Surrogate-model predictions

crystal  functional  remark  W_sep [J/m2]
I4/mcm Mo5Ge3(110)/P4_132 Nb3Al2C(100) stack  ML-predicted r2SCAN+rVV10  -  3.9
R-3m Bi(01-15)/Pnma FeB(001) stack  ML-predicted r2SCAN+rVV10  -  1.48
P-62m Pt2Ge(10-10)/Fm-3m HfC(100) stack  ML-predicted r2SCAN+rVV10  -  2.92
Fm-3m CoSi2(110)/R-3m Bi2GeTe4(0001) stack  ML-predicted r2SCAN+rVV10  this method failed a lab check: work of separation  0.87
Cmcm CaAg(111)/Fm-3m MgO(100) stack  ML-predicted r2SCAN+rVV10  this method failed a lab check: work of separation  0.54
Fm-3m Pt(100)/R-3m CaGa2As2(10-14) stack  ML-predicted r2SCAN+rVV10  this method failed a lab check: work of separation  2.57
P21/c Pd7Se2(10-1) on I4/mmm Sr2TiO4(001)  ML-predicted r2SCAN+rVV10  this method failed a lab check: work of separation  1.12
P6_3/mmc V2AlC(0001)/Fm-3m PbS(111) stack  ML-predicted r2SCAN+rVV10  this method failed a lab check: work of separation  1.97